Within ML-HSE, Ag₅LaS₄ (space group Pmmm, No. 47) is found to have an estimated smallest valence-to-conduction band separation at the same k-point of 1.18 eV. Within ML-r²SCAN+rVV10, Pb₄S₄SnTe (space group R3m, No. 160) is found to have an estimated smallest valence-to-conduction band separation at the same k-point of 0.46 eV. Within ML-r²SCAN+rVV10, FSe₂Sr (space group Pm, No. 6) is found to have an estimated smallest valence-to-conduction band separation at the same k-point of 0.83 eV. Within ML-HSE, Br₄₈Er₇LuNa₂₄ (space group P1̄, No. 2) (remark: 4f levels left out) is found to have an estimated smallest valence-to-conduction band separation at the same k-point of 5.54 eV.